Estimates from a network trained on simulations for possibly hypothetical materials:

Q: What does ML-r2SCAN+rVV10 give for Ta(110) on SnO2(110) (rutile structure) (remark: this method failed a lab check)?
A: The interfacial cleavage energy is 3.52 J/m^2.

Q: What does ML-r2SCAN+rVV10 give for nickel monoaluminide (110) bonded to scandium disilicate (110) (thortveitite type) (remark: this method failed a lab check)?
A: The interfacial cleavage energy is 0.74 J/m^2.

Task: estimate the ML-r2SCAN+rVV10 result for gold(111) bonded to vanadium nitride (001) (rock salt type) (remark: this method failed a lab check).
Answer: interfacial cleavage energy 1.47 J/m^2

Q: What does ML-r2SCAN+rVV10 give for nickel(111) bonded to calcium titanate (001) (orthorhombic perovskite type) (remark: this method failed a lab check)?
A: The interfacial cleavage energy is 1.31 J/m^2.

Task: estimate the ML-r2SCAN+rVV10 result for Mo(110) on Re-ended ReB2(0001) (rhenium diboride structure) (remark: this method failed a lab check).
Answer: interfacial cleavage energy 5.74 J/m^2

Task: estimate the ML-r2SCAN+rVV10 result for tin(100) bonded to lithium tantalate (101̄0) (lithium niobate type) (remark: this method failed a lab check).
Answer: interfacial cleavage energy 0.43 J/m^2

Task: estimate the ML-r2SCAN+rVV10 result for titanium aluminide (101) bonded to cobalt monosilicide (001) (FeSi type) (remark: this method failed a lab check).
Answer: interfacial cleavage energy 3.69 J/m^2

Q: What does ML-r2SCAN+rVV10 give for rhenium(0001) bonded to ruthenium dioxide (110) (rutile type) (remark: this method failed a lab check)?
A: The interfacial cleavage energy is 2.99 J/m^2.